# Values estimated by a neural network for known or invented materials

formula	symmetry	case	functional	remark	result
glassy Ge17Al13.2Ta4.5O65.2	-	-	ML-r2SCAN	a learned potential made the glass	predicted E_g (with band tails) 3.76 eV
monolayer ZrS3 on ZrSiSe	-	-	ML-r2SCAN+rVV10	-	work per unit area to rigidly separate the interface 0.30 J/m2
Cu2GeMoO6	P-1	-	ML-r2SCAN	without LO-TO splitting	highest Γ-point phonon frequency 831 cm-1
a-Hf0.6Ti0.4O2 on a monolayer WS2 substrate	-	-	ML-r2SCAN with hybrid band edges	a learned potential made the glass; this method failed a lab check	ΔE_c (Hf0.6Ti0.4O2 relative to WS2) 0.88 eV
SrSn0.5Hf0.5O3–Sr0.5Ba0.5TiO3 heterointerface on SrTiO3(001)	-	-	an ML model of a dielectric-dependent hybrid with spin–orbit coupling	this method failed a lab check	valence band step from Ba0.5Sr0.5TiO3 to SrHf0.5Sn0.5O3 -1.00 eV
stannite AZTS	-	sulfur-site vacancy (V_S), under the most favorable growth conditions for the defect	ML-r2SCAN with HSE06 band edges	further charges may be stable	formation energy (E_F = E_g/2) 1.32 eV
Ge/Si0.375Ge0.625 on Si0.25Ge0.75(110)	-	-	ML-HSE06 with spin–orbit coupling	this method failed a lab check	valence band step from Si0.375Ge0.625 to Ge 0.36 eV
PbSnO3–Pb0.5Sr0.5SnO3 heterointerface on CaSnO3(001)	-	-	an ML model of a dielectric-dependent hybrid with spin–orbit coupling	this method failed a lab check	conduction band step from PbSnO3 to Sr0.5Pb0.5SnO3 0.21 eV
niobium germanium carbide	P63/mmc	(10-12)-oriented surface	ML-r2SCAN	-	surface energy σ 2.20 J/m2
Fe2AlS4	Fd-3m	-	ML-r2SCAN	-	formation energy -0.73 eV per atom
YZrNi2Si2	C2	-	ML-revTPSS	-	formation energy -0.86 eV per atom
CaMgAlPd	R-3m	neutral Al vacancy, Al-rich	ML-r2SCAN	-	ΔE_f 1.63 eV
TaO(AsO4)	P4/n	(001) surface	ML-r2SCAN+rVV10	-	IP 9.39 eV
(Ag,Ta)O_x-inserted amorphous SiO2/HfO2 (inserted cations: 75% Ag, 25% Ta)	-	-	ML-r2SCAN	a learned potential made the glass; this method failed a lab check; the HfO2 is largely crystalline	threshold-voltage change (ΔV_TH) -0.857 V
glassy Si–La–O–N (29.9 at.% Si, 7.5 at.% La, 45.7 at.% O and 16.9 at.% N)	-	-	an ML model of a learned potential	-	ρ 3.44 g/cm3
AlSb0.8125As0.1875–Al0.875Ga0.125As0.3125Sb0.6875 heterointerface on AlP0.25Sb0.75(001)	-	-	ML-HSE06 with spin–orbit coupling	this method failed a lab check	valence band step from Al0.875Ga0.125As0.3125Sb0.6875 to AlAs0.1875Sb0.8125 0.05 eV
Ti2AlC on InGaP2(001)	-	-	ML-r2SCAN	-	interfacial energy -0.46 J/m2
glassy Sn18.8Al13.1Si3.6O64.5	-	-	ML-r2SCAN+rVV10	a learned potential made the glass	ρ 5.16 g/cm3
Ba3Fe(CN)3	P63/m	carbon-site vacancy (V_C)	ML-r2SCAN with HSE06 band edges	further charges may be stable	acceptor ionization energy (-1/0) 0.58 eV
BaSrTi2N4	P4mm	-	ML-r2SCANh	-	formation energy -1.54 eV per atom
Nb4AgIn2N2	P2/m	(001) surface	ML-r2SCAN	-	surface energy σ 0.77 J/m2
melt-quenched amorphous FeHfP (atomic ratio Fe:Hf:P = 73:12:15)	-	-	ML-r2SCAN	a learned potential made the glass	E_form -0.16 eV per atom
MgMnRh6	P4/mmm	-	ML-r2SCAN	-	predicted bandgap energy 0.00 eV
Mg0.8125Cd0.1875Te–Mg0.875Cd0.125Te heterointerface on Hg0.625Mg0.375Te(001)	-	-	ML-HSE06 with spin–orbit coupling	this method failed a lab check	valence band step from Cd0.125Mg0.875Te to Cd0.1875Mg0.8125Te 0.03 eV
melt-quenched amorphous FeNbB (atomic ratio Fe:Nb:B = 65:8:27)	-	-	ML-r2SCAN	a learned potential made the glass; the modulus is about 15% above a fully relaxed glass's	Young's modulus (Y) 190 GPa
glassy GeSiSe (atomic ratio Ge:Si:Se = 21:13:66)	-	-	ML-r2SCAN+rVV10	a learned potential made the glass	ρ 3.80 g/cm3
Ba0.5Ca0.5SnO3/SrZr0.25Hf0.75O3 on PbSnO3(001)	-	-	an ML model of a dielectric-dependent hybrid with spin–orbit coupling	this method failed a lab check	conduction band step from Ba0.5Ca0.5SnO3 to SrZr0.25Hf0.75O3 2.55 eV
Nb3Mo2C	P21/m	-	ML-r2SCAN	-	formation energy -0.27 eV per atom
lanthanum lutetium oxide	P63cm	Lu/La site exchange, charge: 0	ML-r2SCAN	-	energy required to interchange two atoms on nearby lattice sites 0.70 eV
K3TlIrO4	C2/c	-	ML-r2SCAN	-	hole mass 15.9 m_e
Hg2Cd3Se5	I-4m2	-	ML-HSE06	-	electronic dielectric constant 7.73
Cu16W7O46	C2/m	-	ML-r2SCAN+U	-	formation energy -1.17 eV per atom